crystal & symmetry & method & imaginary dielectric function ε_2 (interband only) at 2 eV \\
\hline
Sr3La3As4 & Amm2, No. 38 & ML-DFT-r2SCAN & 7 \\
In3Sn & Pmmn, No. 59 & ML-DFT-r2SCAN & 20 \\
Ba5Ca & P4/mmm & ML-DFT-r2SCAN & 7 \\
Co3In7 & P4_2/nmc, No. 137 & ML-DFT-r2SCAN & 25 \\
IrNb3S8 & C2/m & ML-r2SCAN+rVV10 & 8 \\
Ba2Ir3Si5 & Ibam, No. 72 & ML-DFT-r2SCAN & 13 \\
Ga4Si5Al4 & I4/m, No. 87 & ML-DFT-r2SCAN & 35 \\
Sr3Pt2Cu2Ge4 & Immm, No. 71 & ML-DFT-r2SCAN & 11 \\
BiPb5S6 & C2/m & ML-r2SCAN+rVV10 & 13 \\
Sc2CoIn & I-4m2, No. 119 & ML-DFT-r2SCAN & 18 \\
CaZnGa5 & P4/mmm, No. 123 & ML-DFT-r2SCAN & 23 \\
Ta3Ir3Co2 & Pmmm, No. 47 & ML-DFT-r2SCAN & 28 \\
YClSb2 & P4/nmm, No. 129 & ML-DFT-r2SCAN & 10 \\
Zn2In9Co3Ni3 & P63/m & ML-DFT-r2SCAN & 24 \\
Ag2SbSiTe4 & Fmm2 & ML-DFT-r2SCAN & 12 \\
MgCoRh & Imma, No. 74 & ML-DFT-r2SCAN & 21 \\